Machine-learning estimates, not calculations

wurtzite GaN, nearest-neighbour configuration of substitutional Mn on the Ga site and substitutional Ta on the Ga site by estimated HSE06 → complex binding energy with E_F at the valence band's top -0.98 eV
β-Ga2O3 (space group C2/m), complex of an As_O substitution and substitutional iron on the gallium sublattice by surrogate HSE06 → binding energy for E_F pinned at mid-gap 0.34 eV
β-Si3N4 (space group P63/m), Lu_Si substitution paired with a Li interstitial by ML-HSE06 → pair binding energy for a Fermi level at mid-gap 0.97 eV
HfZrO4 (space group Pc), one Be atom in place of a host Zr atom paired with Ga substituting for Zr at nearest-neighbour distance, an ordered alloy by ML-predicted HSE06 → binding energy (positive if they attract) (Fermi level at the host's own trapped hole's level) 0.91 eV
ZnTe (space group F-43m), nearest-neighbor pair of substitutional niobium on the zinc sublattice and a Nb_Zn substitution by ML-estimated HSE06 → binding energy (positive if they attract) (Fermi level at the conduction band's bottom) -0.45 eV
quartz-type GeO2, Ga on the Ge sublattice next to F at a site normally held by O by ML-estimated HSE06 → Fermi-level-dependent binding energy at mid-gap 1.63 eV
bulk 2H-MoS2, C substituting for S and an interstitial Ni atom on neighbouring sites by ML-HSE06 → binding energy (Fermi level at the valence band's top) 0.71 eV
baddeleyite-type HfO2, Hf_O-Lu_Hf complex by surrogate HSE06 → energy lowering upon pairing, Hf_O(-1) + Lu_Hf(-1) → Hf_O–Lu_Hf(-2) 0.13 eV
zincblende boron arsenide, pair made of an interstitial vanadium atom and the As self-interstitial by ML-estimated HSE06 hybrid DFT → binding energy (positive if they attract) (As_i(0) + vanadium_i(+1) → As_i–vanadium_i(+1)) 1.32 eV
crystalline InGaZnO4, with Ga and Zn ordered in rows, Be occupying one Zn site with Lu occupying one Ga site as its nearest neighbour by surrogate HSE06 → binding energy (positive if they attract) (between neutral defects) 0.2 eV
wurtzite AlN (space group P63mc), B on Al's site next to Nb on Al's site by surrogate HSE06 → binding energy (positive if they attract) (between neutral defects) 0.41 eV
hafnon (HfSiO4), nearest-neighbor pair of interstitial Hf and Ag replacing a Si atom by ML-estimated HSE06 → energy lowering upon pairing, Ag_Si(-2) + Hf_i(+4) → Ag_Si–Hf_i(+2) 3.72 eV
zinc-blende GaP, Sn on Ga's site next to W on Ga's site by estimated HSE06 → energy lowering upon pairing, Sn_Ga(+1) + W_Ga(+2) → Sn_Ga–W_Ga(+3) -0.67 eV
rutile SnO2 (space group P42/mnm), As at a site normally held by Sn and Ga on the Sn sublattice side by side by estimated HSE06 → binding energy for all-neutral constituents 2.68 eV
theta-Al2O3, complex of one Mn atom in place of a host Al atom and C at an interstitial site at nearest-neighbour separation by ML-estimated HSE06 → charge-conserving binding energy for Mn_Al(-1) + C_i(0) → Mn_Al–C_i(-1) 0.61 eV
diamond cubic Si, interstitial Na and interstitial C side by side by estimated HSE06 → energy released by the reaction C_i(-1) + Na_i(+1) + e⁻ → C_i–Na_i(-1) 1.12 eV
4H-SiC, S_C substitution paired with a Mn atom at an interstitial site by ML-estimated HSE06 → binding energy evaluated at the conduction band's bottom 0.85 eV
rhombohedral perovskite LaAlO3, Cd in place of one Al atom paired with a Re atom occupying an Al site by ML-HSE06 → energy gain upon Cd_Al(0) + Re_Al(+4) → Cd_Al–Re_Al(+4) 0.09 eV
zinc-blende SiGe, nearest-neighbour configuration of H at an interstitial site and one S atom in place of a host Ge atom, an ordered alloy by ML-HSE06 → pair binding energy at total charge 0 1.05 eV
BN (space group F-43m), Al_B-Ni_i complex by surrogate HSE06 → charge-neutral pair binding energy 0.4 eV
bixbyite In2O3 (space group Ia-3), 1NN complex of one Cl atom in place of a host O atom with the C_O substitutional defect by ML-estimated HSE06 → complex binding energy for total charge +1 0.06 eV
monoclinic ZrO2, Al on Zr's site next to Ta on Zr's site by ML-HSE06 → binding energy of the pair in charge state -1 0.09 eV
α-quartz SiO2, Al on Si's site next to interstitial O by ML-HSE06 → complex binding energy for total charge +2 1.77 eV
zinc-blende InP, B_In-Be_In complex by estimated HSE06 → neutral-state association energy -0.16 eV